Estimated by a model fitted to DFT

| crystal | space group | case | functional | remark | result |
|---|---|---|---|---|---|
| BN | F-43m | Mg on B's site next to Ti on B's site | ML-estimated HSE06 hybrid DFT | shallow levels aren't counted | charge-state transition level (0/-1) referenced to the VBM 4.59 eV |
| AsGa | - | Cu-N pair (Cuᵢ–Nᵢ) | ML-predicted HSE06 hybrid DFT | shallow levels aren't counted | charge-state transition level (+1/0) referenced to the VBM 0.21 eV |